These calculated values have been blurred a little, so none is exact.

The conduction band lineup (AlAs0.9375P0.0625 measured from GaAs0.75P0.25) that approximate HSE06+SOC assigns to the GaAs1−xPx (x = 0.25)/AlAs1−xPx (x = 0.0625) heterojunction, pseudomorphic on GaAs(001) is about 0.01 eV.
For the N–vacancy complex (N_O–V_La) in rhombohedral perovskite AlLaO3, we find the approximate DFT-HSE06 complex binding energy for Fermi level in the middle of the gap (positive means attraction) to be -0.03 eV.
Going by approximate DFT-HSE06, the energy on the substitutional site in the interior of Ge relative to the main interface site for substitutional Al on the Ge site at the GaAs/Ge(001) interface (1.55×10¹⁴ cm⁻²) should be about 0.70 eV.
Within the approximate r2SCAN+rVV10 with HSE06 band edges approximation, the conduction band lineup (BiOCl measured from CdPSe3) for 1L-BiOCl/1L-CdPSe3 takes the value -0.42 eV.
Within approximate DFT-r2SCAN, the energy of segregation to the interface from within Si0.75Ge0.25 for F as an interstitial at the interface of Si on Si0.75Ge0.25(001) (0.83×10¹⁴ per cm²) (remark: the alloy is an ordered stand-in) comes to -0.03 eV.
In the approximate r2SCAN+rVV10 description of the single-layer InSe/Rh(111) interface, the work of separation without relaxation is about 1.47 J/m^2.
For the As–F complex (As_Si–F_i) in 4H-SiC (P6_3mc), we find the approximate DFT-HSE06 complex binding energy for neutral defects (positive means attraction) to be 3.13 eV.
In this work, the vacancy formation energy (Evf) for vacancy-mediated Ga diffusion on the Nb sublattice in Nb (Im-3m, bcc) at the approximate DFT-r2SCAN level is 2.7 eV.
The predicted conduction band lineup (In0.9375Al0.0625Sb measured from In0.75Al0.25Sb) for the InxAl1−xSb (x = 0.75)/InxAl1−xSb (x = 0.9375) heterojunction, pseudomorphic on In0.9375Al0.0625Sb(001), using approximate HSE06+SOC, is 0.02 eV.
